Every entry in this file is a machine-learned estimate of what the listed functional would return, not a calculated or measured result. Some random noise has been added.

The predicted interstitial detachment energy (cost of moving the added interstitial far from the cluster, all species neutral) for a complex of one vacancy and three N on adjoining lattice sites in Ge with an interstitial Nb atom attached, using estimated HSE06 hybrid DFT, is 4.04 eV.
The estimated r2SCAN meta-GGA number for the interfacial work of separation (both surfaces relaxed, impurity retained by the one that binds it more strongly) of Cu (001) on FeSi-structured CoSi (110) with 1.3e15 Cl atoms per square centimetre between them (remark: not checked against measurements) is 1.48 J/m².
If estimated r2SCAN meta-GGA is used for an extra Sc atom between lattice sites placed at the Zr2Si-on-SiGe (110) interface (remark: an idealized interface), the resulting best-site segregation energy (interface minus semiconductor interior) is -2.3 eV.
With the estimated r2SCAN meta-GGA functional, the interfacial dopant segregation energy for the Sc_i defect in the interfacial region of a-Si0.7Ge0.3O2/Si (001) (remark: an idealized interface; a learned potential made the glass) works out to -4.27 eV.
Applied to Cd (0001) deposited over 1/4 ML of N on M′-fergusonite-structured YTaO4 (-111) (remark: this method failed a lab check: a work of adhesion's change between two substrates), estimated r2SCAN+rVV10 gives the relaxed separation work as about 1.0 J/m².
With the estimated r2SCAN+rVV10 functional, the relaxed work of adhesion for rutile-structured IrO2 (100) coated with Ag (001), with 11.8 Cl atoms per square nanometre at the boundary (remark: this method has passed no lab check, and failed one on pairs that react) works out to 1.67 J/m².
For a system consisting of Ta2Ni (relaxed from COD 1524530) on Si (001) with a substitutional Mg atom at the interface (remark: an idealized interface), the estimated r2SCAN meta-GGA bulk-to-interface segregation energy is about -3.20 eV.
The estimated HSE06 hybrid DFT functional places the binding energy of the complex (neutral pair from neutral constituents, isolated defects minus complex) for a substitutional Cr atom paired with a H interstitial in elemental silicon at about 2.5 eV.
The estimated r2SCAN meta-GGA prediction for the minimum segregation energy (interface minus semiconductor interior, at the most favourable site) of an interface between Ta2Si (CuAl2 type) and Si (001) containing the P_Si substitutional defect (remark: an idealized interface) is -1.2 eV.
What does estimated HSE06 hybrid DFT give for the binding energy of the complex (neutral defects, energy released on pairing) of a complex of phosphorus replacing gallium and the vanadium interstitial in CuAu-I ordered In0.5Ga0.5As (P-4m2, tetragonal, atomically ordered alloy)? 2.1 eV.
The short answer is that the estimated HSE06 hybrid DFT association energy for neutral defects (energy cost of separating the pair) for Sᵢ–Co(N) in sinoite (Si₂N₂O) is about 2.6 eV.
Evaluating the binding energy of the complex for neutral pair from neutral constituents (positive means attraction) for interstitial Co next to interstitial Nb in zinc-blende SiGe (F-43m, an ordered alloy) with estimated HSE06 hybrid DFT gives 1.1 eV.
Note that the estimated r2SCAN meta-GGA segregation energy per atom (most stable interface position minus a position inside the semiconductor) for the a-Hf0.7Al0.3O1.59N0.18/SiGe (001) interface with the O interstitial (remark: an idealized interface; a learned potential made the glass) is about -0.44 eV.
